Q: What does ML-r2SCAN+rVV10 with HSE06 band edges give for the Ba2ZrS4(001)/orthorhombic calcium stannate (001) heterointerface?
A: The ΔEv (Ba2ZrS4 relative to CaSnO3) is 1.63 eV.